Machine-learning estimates:

According to ML-r²SCAN+rVV10, amorphous Ga41In33Ba26 oxide (remark: a learned potential made the glass) has a density of 5.73 g/cm³.

According to ML-DFT (r2SCAN), a-SiO2 covered by Mn3Cd (remark: a learned potential made the glass) has a unrelaxed work of separation of 0.26 J/m².

At the ML-r²SCAN+rVV10 level, amorphous Sr51Hf26Zr23 oxide (remark: a learned potential made the glass) shows a formation energy of -3.48 eV/atom.

At the ML-r²SCAN+rVV10 level, CuGaS2 in P3m1 shows a bulk modulus of 85 GPa.

According to an ML model of a dielectric-dependent hybrid+SOC, LaScO3/Ba0.5Ca0.5TiO3 on Ba0.5Ca0.5Sn0.75Ti0.25O3(001) (remark: this method failed a lab check) has a hole barrier from the first layer into the second of -0.21 eV.

According to ML-r²SCAN with HSE06 band edges, RuZn3 on AlSb(110) (remark: this method failed a lab check) has an electron barrier of 0.96 eV.

At the ML-hybrid DFT (HSE06) level, MgZnIn2Si4O13 in P-1 (remark: without LO-TO splitting) shows a top optical phonon of 1103 cm⁻¹.

According to ML-r²SCAN+rVV10, InGaP2 (100) [zincblende (110)] covered by AlN (11-20) (remark: this method failed a lab check) has a work of separation of 1.14 J/m².

At the ML model of the study of adsorption in HSE06+D4 (starting from r²SCAN+rVV10's structures) level, a (210)-oriented surface of RhCuAs in Pnma shows an adsorption energy of S by HSE06+D4 of -0.90 eV.

According to ML-DFT (r2SCAN), a (31-1)-oriented surface of Ca2Ta2C3 in C2/m has a surface energy of 1.23 J/m².

According to ML-DFT (r2SCAN), Hf2Ti10PtN8O in Cmcm has a shear modulus of 143 GPa.

At the ML model of a dielectric-dependent hybrid+SOC level, KTa0.75Nb0.25O3/YScO3 on Ba0.5Pb0.5TiO3(001) (remark: this method failed a lab check) shows a hole barrier from the first layer into the second of -0.03 eV.

According to ML-DFT (r2SCAN), TlSnNbO6 in P42nm has a static permittivity of 25.5.

According to ML-r²SCAN+rVV10, KNaSe in P4/nmm has a hole mass of 2.08 m_e.

At the ML-r²SCAN+rVV10 level, CaO (100) covered by CoAl2O4 (100) (remark: this method failed a lab check) shows a work of separation of 1.58 J/m².

At the ML-hybrid DFT (HSE06) level, a (010)-oriented surface of BaP2O6 (barium metaphosphate) in P21/c (from the bulk band edges) shows an ionization potential of 9.73 eV.